Estimated by a model fitted to DFT

We ran ML-r²SCAN+rVV10 on Pt$_2$Si(100)/Li$_2$S(110) (remark: this method failed a lab check: work of separation) and found that its interface separation energy is 1.14 J m⁻².
We ran ML-r²SCAN+rVV10 on I4/mmm MoSi2(001) on Pm-3n Cr3Si(100) and found that its interface separation energy is 4.28 J m⁻².
We ran ML-r²SCAN+rVV10 on F-43m ZnTe(110) on Pnnm CaBr2(110) and found that its interface separation energy is 0.26 J m⁻².
We ran ML-r²SCAN+rVV10 on Pnma SrZrO3(010) on Fm-3m Mg2Sn(111) and found that its interface separation energy is 1.24 J m⁻².
We ran ML-r²SCAN+rVV10 on FePt(001)/ZrH$_2$(101) and found that its interface separation energy is 3.77 J m⁻².
We ran ML-r²SCAN+rVV10 on GeF$_2$(101)/K$_2$S(111) and found that its interface separation energy is 0.8 J m⁻².
When Ni$_3$C(11-23)/Nb$_2$C(100) is calculated with ML-r²SCAN+rVV10, the interface separation energy is 4.03 J m⁻².
When R-3m KLaS2(0001) on P63/mmc WS2(0001) is calculated with ML-r²SCAN+rVV10, the interface separation energy is 0.26 J m⁻².
When Pt$_5$Se$_4$(001)/SnTe(100) is calculated with ML-r²SCAN+rVV10 (remark: this method failed a lab check: work of separation), the interface separation energy is 0.88 J m⁻².
When Ag$_3$PSe$_4$(010)/Sr$_4$As$_2$O(110) is calculated with ML-r²SCAN+rVV10, the interface separation energy is 0.71 J m⁻².
We ran ML-r²SCAN+rVV10 on LiBr(100)/YNiBi(110) and found that its interface separation energy is 0.49 J m⁻².
When Fm-3m Rb2Se(110) on F-43m TiNiSn(110) is calculated with ML-r²SCAN+rVV10, the interface separation energy is 1.06 J m⁻².
We ran ML-r²SCAN+rVV10 on SrSi$_6$N$_8$(100)/InAs(110) and found that its interface separation energy is 1 J m⁻².
We ran ML-r²SCAN+rVV10 on Nb$_2$C(201)/V$_2$B$_3$(010) and found that its interface separation energy is 5.61 J m⁻².
When SrCaSi(001)/Hf$_2$N$_2$S(0001) is calculated with ML-r²SCAN+rVV10, the interface separation energy is 1.14 J m⁻².
When Pt3Sn(111) on ScB2(10−11) (aluminium diboride structure) is calculated with ML-r²SCAN+rVV10 (remark: this method has passed no lab check, and failed one on pairs that react), the work of interfacial separation per unit area is 3.21 J m⁻².